Approximate values from a learned model for possibly hypothetical materials (not first-principles results):

| compound | functional | remark | work of separation [J/m²] |
|---|---|---|---|
| Mo (110) deposited on LaScO3 (010) | ML-r²SCAN+rVV10 | this method failed a lab check | 1.81 |
| Ir (111) deposited on Ta-terminated Ta2B (001) | ML-r²SCAN+rVV10 | this method failed a lab check | 6.30 |
| In (101) deposited on LaGaO3 (100) | ML-r²SCAN+rVV10 | this method failed a lab check | 0.78 |
| Rh (111) deposited on LaScO3 (100) | ML-r²SCAN+rVV10 | this method failed a lab check | 1.64 |
| Cu (001) deposited on Y2Si2O7 (110) | ML-r²SCAN+rVV10 | this method failed a lab check | 0.96 |
| Fe(110) on B-ended NbB2(0001) (aluminium diboride structure) | ML-r²SCAN+rVV10 | this method failed a lab check | 4.89 |
| Sc(0001) on YB-ended YB2(11−21) (aluminium diboride structure) | ML-r²SCAN+rVV10 | this method failed a lab check | 3.10 |
| Pb (001) deposited on graphite-type C (0001) | ML-r²SCAN+rVV10 | this method failed a lab check | 0.34 |
| Mo (110) deposited on Pt2Si (101) | ML-r²SCAN+rVV10 | this method failed a lab check | 3.82 |
| Al3Sc (111) deposited on V2C (110) | ML-r²SCAN+rVV10 | this method failed a lab check | 3.50 |
| Na (110) deposited on LaScO3 (010) | ML-r²SCAN+rVV10 | this method failed a lab check | 1.36 |
| Bi (0001) deposited on LaAlO3 (10−10) | ML-r²SCAN+rVV10 | this method failed a lab check | 0.35 |
| Hf (0001) deposited on LaPO4 (001) | ML-r²SCAN+rVV10 | this method failed a lab check | 1.46 |
| TiN(001) on Na2O(110) (antifluorite structure) | ML-r²SCAN+rVV10 | this method failed a lab check | 1.18 |
| In (101) deposited on BaF2 (111) | ML-r²SCAN+rVV10 | this method failed a lab check | 0.33 |
| Ta (110) deposited on MoC (10−11) | ML-r²SCAN+rVV10 | this method failed a lab check | 4.72 |
| Au (001) deposited on C-terminated W2C (110) | ML-r²SCAN+rVV10 | this method failed a lab check | 2.36 |
| Au(001) on Li2SiO3(100) (lithium metasilicate structure) | ML-r²SCAN+rVV10 | this method failed a lab check | 0.51 |
| Co(0001) on MoN(0001) (δ-MoN structure) | ML-r²SCAN+rVV10 | this method failed a lab check | 3.54 |
| Ba (110) deposited on TaN-terminated tungsten carbide-type TaN (10−11) | ML-r²SCAN+rVV10 | this method failed a lab check | 1.73 |
| Pt3Sn (111) deposited on Ni2Si (210) | ML-r²SCAN+rVV10 | this method failed a lab check | 3.38 |
| Nb (110) deposited on rutile-type GeO2 (101) | ML-r²SCAN+rVV10 | this method failed a lab check | 3.98 |
| Sn (100) deposited on rutile-type GeO2 (101) | ML-r²SCAN+rVV10 | this method failed a lab check | 0.96 |
| Os (0001) deposited on TiAl-terminated Ti3AlC (111) | ML-r²SCAN+rVV10 | this method failed a lab check | 5.94 |